Within ML-r2SCAN+rVV10, Sr(001) on ThO2(111) (fluorite structure) (remark: this method failed a lab check) is found to have an ideal work of separation of 0.56 J/m2.
Within ML-r2SCAN+rVV10, Mg(0001) on LaOCl(001) (matlockite structure) (remark: this method failed a lab check) is found to have an ideal work of separation of 0.21 J/m2.
Within ML-r2SCAN+rVV10, Fe (110)/VC (110) (remark: this method failed a lab check) is found to have an ideal work of separation of 5.05 J/m2.
CuZn(110) on TiN(110) (rock salt structure) was studied in ML-r2SCAN+rVV10 (remark: this method failed a lab check), where its ideal work of separation equals 2.65 J/m2.
Pb (001)/Ta-ended Ta$_{2}$N (10$\bar{1}$1) was studied in ML-r2SCAN+rVV10 (remark: this method failed a lab check), where its ideal work of separation equals 2.65 J/m2.
Within ML-r2SCAN+rVV10, Pd(111) on B-ended TiB2(0001) (aluminium diboride structure) (remark: this method failed a lab check) is found to have an ideal work of separation of 4.51 J/m2.
Within ML-r2SCAN+rVV10, Au(111) on CaZrO3(001) (orthorhombic perovskite structure) (remark: this method failed a lab check) is found to have an ideal work of separation of 0.84 J/m2.
AgMg (110)/CdF$_{2}$ (110) was studied in ML-r2SCAN+rVV10 (remark: this method failed a lab check), where its ideal work of separation equals 1.65 J/m2.
Na (110)/MoN (10$\bar{1}$0) was studied in ML-r2SCAN+rVV10 (remark: this method failed a lab check), where its ideal work of separation equals 1.27 J/m2.
Cd (0001)/Ta-ended TaB$_{2}$ (0001) was studied in ML-r2SCAN+rVV10 (remark: this method failed a lab check), where its ideal work of separation equals 2.90 J/m2.
W (110)/W$_{2}$C (111) was studied in ML-r2SCAN+rVV10 (remark: this method failed a lab check), where its ideal work of separation equals 4.64 J/m2.
Within ML-r2SCAN+rVV10, CuAu (101)/Al-ended Ti$_{3}$AlC$_{2}$ (0001) (remark: this method failed a lab check) is found to have an ideal work of separation of 2.99 J/m2.